crystal & space group & system & theory & remark & result \\
\hline
Mg$_2$Ni$_2$Zn(105) surface & No. 139 & - & ML-r2SCAN & - & E$_{surf}$ 1.2 J/m² \\
Al$_2$O$_3$ with a Nb$_3$Ta metal gate, with 7 interfacial O atoms per nm² & - & - & ML-r2SCAN & a learned potential made the glass; this method failed a lab check & metal gate effective work function 4.4 eV \\
amorphous (SiO$_2$)$_{0.63}$(Na$_2$O)$_{0.308}$(La$_2$O$_3$)$_{0.062}$ & - & - & ML-r2SCAN with HSE06's shift & a learned potential made the glass; this method failed a lab check & estimated Tauc gap 5.9 eV \\
RhAlBi & No. 216 & - & ML-r2SCAN & - & plasma energy ħω_p 6.1 eV \\
K$_2$HfI$_4$Cl$_2$ & No. 12 & - & ML-r2SCAN+rVV10 & - & effective mass of holes 1.0 m_0 \\
La$_2$Ga$_6$Fe$_9$Ge$_9$ & No. 38 & - & ML-r2SCAN+rVV10 & - & heat of formation -0.2 eV/atom \\
R-3c GaF3(01-12) on R-3c RhF3(01-12) & - & - & ML-r2SCAN+rVV10 with HSE06 band edges & - & valence band offset of GaF$_3$ with respect to RhF$_3$ -3.1 eV \\
CuZn(110)–LiYF$_4$(101) (scheelite structure) interface & - & - & ML-r2SCAN+rVV10 with HSE06 band edges & - & electron Schottky barrier 4.1 eV \\
NaMnO$_4$ & No. 6 & - & ML-G0W0 with spin-orbit coupling & - & estimated band gap E$_g$ 3.9 eV \\
Ta$_2$FePtSn$_2$ & No. 122 & Al incorporated on the Sn sublattice ($\mathrm{Al_{Sn}}$) & ML-r2SCAN with HSE06 band edges & further charges may be stable & acceptor level (0/-1) above E$_v$ 0.1 eV \\
AcHO & No. 166 & - & ML-GW (G₀W₀@r2SCAN) & - & estimated band gap E$_g$ 5.0 eV \\
SrIr$_2$Si & No. 63 & - & ML-r2SCAN & - & estimated band gap E$_g$ 0.0 eV \\
W(110)–Sc$_2$Si$_2$O$_7$(110) (thortveitite structure) interface & - & - & ML-r2SCAN+rVV10 & this method failed a lab check & work of interfacial separation per unit area 1.4 J/m² \\
Re(0001)/1L-PdSe$_2$ & - & - & ML-r2SCAN+rVV10 with HSE06 band edges & this method failed a lab check & electron Schottky barrier 1.1 eV \\
Hg$_2$GeSiP$_4$ & No. 82 & Ti incorporated on the Hg sublattice ($\mathrm{Ti_{Hg}}$) & ML-r2SCAN with HSE06 band edges & further charges may be stable & donor level (+1/0) above E$_v$ 0.7 eV \\
In$_2$Cu$_3$NiF$_{14}$ & No. 62 & - & ML-HSE06 & - & optical permittivity ε$_{opt}$ 2.4 \\